Estimates for ideal, clean interfaces

Mg(0001) on MoO2(100) (tugarinovite structure)
functional: surrogate r2SCAN+rVV10
remark: this method has passed no lab check, and failed one on pairs that react
reversible work per unit area to separate the interface into two free surfaces: 1.87 J m⁻²

I4/mmm In(101) on Pm-3m TmMg(100)
functional: surrogate r2SCAN+rVV10
work per unit area to separate the interface into two free surfaces: 2.33 J m⁻²

PrCd(111) with a fcc Co(110) overlayer
functional: surrogate r2SCAN+rVV10
work per unit area to separate the interface into two free surfaces: 3.31 J m⁻²

I4/mmm TiH2(112) on Fm-3m Au(110)
functional: surrogate r2SCAN+rVV10
work per unit area to separate the interface into two free surfaces: 2.13 J m⁻²

P63/mmc Nb2GaC(0001) on F-43m GaAs(111)A
functional: surrogate r2SCAN+rVV10
remark: this method failed a lab check: work of separation
work per unit area to separate the interface into two free surfaces: 3.06 J m⁻²

Fm-3m Ag(100) on P63/mcm Sc5Ge3(10-10)
functional: surrogate r2SCAN+rVV10
work per unit area to separate the interface into two free surfaces: 2.3 J m⁻²

YTaO4(001) with a MoN(11-20) overlayer
functional: surrogate r2SCAN+rVV10
remark: this method failed a lab check: work of separation
work per unit area to separate the interface into two free surfaces: 2.75 J m⁻²

Ti3B4(001) with a BiTi8O7(010) overlayer
functional: surrogate r2SCAN+rVV10
work per unit area to separate the interface into two free surfaces: 2.88 J m⁻²